{"compound": "Al3Nb on amorphous Al2O3", "method": "ML-r2SCAN", "remark": "a learned potential made the glass; this method failed a lab check", "effective work function [eV]": 3.73}
{"compound": "Sn3Hf deposited on a-HfSiO4", "method": "ML-r2SCAN", "remark": "a learned potential made the glass; this method failed a lab check", "effective work function [eV]": 4.39}
{"compound": "crystalline Pt3Tc deposited on a-Al2O3", "method": "ML-r2SCAN", "remark": "a learned potential made the glass; this method failed a lab check", "effective work function [eV]": 5.32}
{"compound": "SrTi deposited on a-HfO2, with 2 O/nm² at the interface", "method": "ML-r2SCAN", "remark": "a learned potential made the glass; this method failed a lab check", "effective work function [eV]": 3.29}
{"compound": "Al3Sb on amorphous ZrO2", "method": "ML-r2SCAN", "remark": "a learned potential made the glass; this method failed a lab check", "effective work function [eV]": 3.64}
{"compound": "CrHf deposited on a-ZrO2", "method": "ML-r2SCAN", "remark": "a learned potential made the glass; this method failed a lab check", "effective work function [eV]": 3.72}
{"compound": "MgFe deposited on a-Al2O3", "method": "ML-r2SCAN", "remark": "a learned potential made the glass; this method failed a lab check", "effective work function [eV]": 3.36}
{"compound": "crystalline Ti3Nb deposited on a-HfO2", "method": "ML-r2SCAN", "remark": "a learned potential made the glass; this method failed a lab check", "effective work function [eV]": 3.66}
{"compound": "Pt3Os deposited on a-Al2O3, with 4.5 O/nm² at the interface", "method": "ML-r2SCAN", "remark": "a learned potential made the glass; this method failed a lab check", "effective work function [eV]": 6.04}
{"compound": "crystalline AlW on amorphous Al2O3", "method": "ML-r2SCAN", "remark": "a learned potential made the glass; this method failed a lab check", "effective work function [eV]": 3.88}
{"compound": "largely disordered NbPb deposited on a-Al2O3", "method": "ML-r2SCAN", "remark": "a learned potential made the glass; this method failed a lab check", "effective work function [eV]": 4.19}
{"compound": "Ag3Sr deposited on a-HfSiO4, with 4.5 O/nm² at the interface", "method": "ML-r2SCAN", "remark": "a learned potential made the glass; this method failed a lab check", "effective work function [eV]": 4.23}